Machine-learning estimates (not first-principles results):

## Y3Cu3Ag3As5Se13 (space group I-4), temperature: 300 K
ML-DFT-r2SCAN results
lattice thermal diffusivity: 0.280 mm²/s

## Al5P3Se3 (space group P2_12_12_1)
ML-DFT-r2SCAN results
largest longitudinal d: 1.4 pC/N

## Ba4Ca6Co9Hg3Pd (space group I-4m2)
ML-r2SCAN+rVV10 results
volume: 24.5 Å³/atom

## Sr4Al6CrO16 (space group I-4m2)
ML-DFT-r2SCAN results
lead of parallel spins over the best other order: -2 meV per magnetic atom

## YMgAlNiO5 (space group R-3m)
ML-DFT-r2SCAN results
electron density of states mass: 4.8 m_e

## Zn2Si2AsSb3 (space group C2)
ML-DFT-r2SCAN results
longitudinal sound speed: 4.73 km/s

## Fe2Os6N (space group I-4m2)
ML-DFT-r2SCAN results
size of the spin polarisation at Fermi level: 0.4 %

## I4/mcm Zr2Ni(110) on F-43m AlSb(110)
ML-r2SCAN+rVV10 with HSE06 band edges results
remark: this method failed a lab check
hole barrier: 0.61 eV